Neural-network predictions (not first-principles results)

YNa3S3 (R-3)
functional: ML-r2SCAN
F_vib including zero-point energy at 50 K: 33.3 meV atom⁻¹

ReNCl4 (I4)
functional: ML-r2SCAN+rVV10
F_vib including zero-point energy at 50 K: 46.0 meV atom⁻¹

BaAl(BO3)F2 (P63/m)
functional: ML-r2SCAN
F_vib including zero-point energy at 50 K: 84.1 meV atom⁻¹

MgMn2Se3 (Imm2)
functional: ML-r2SCAN
F_vib including zero-point energy at 50 K: 29.4 meV atom⁻¹

SrO3 (Aea2)
functional: ML-r2SCAN
F_vib including zero-point energy at 50 K: 61.3 meV atom⁻¹

SbBrO4 (Pnma)
functional: ML-r2SCAN
F_vib including zero-point energy at 50 K: 62.4 meV atom⁻¹

MgMn2Se4 (Fd-3m)
functional: ML-r2SCAN+rVV10
F_vib including zero-point energy at 50 K: 28.2 meV atom⁻¹

Rb2BeF4 (Pnma)
functional: ML-r2SCAN
F_vib including zero-point energy at 50 K: 51.3 meV atom⁻¹

CaTh2ScTi2N4 (P1)
functional: ML-r2SCAN
F_vib including zero-point energy at 50 K: 53.9 meV atom⁻¹

MnSnIr9O2 (Immm)
functional: ML-r2SCAN
F_vib including zero-point energy at 50 K: 34.9 meV atom⁻¹

MgZn2TeS6 (C2/c)
functional: ML-r2SCAN
F_vib including zero-point energy at 50 K: 38.0 meV atom⁻¹

LaWN3 (I212121)
functional: ML-r2SCAN
F_vib including zero-point energy at 50 K: 66.8 meV atom⁻¹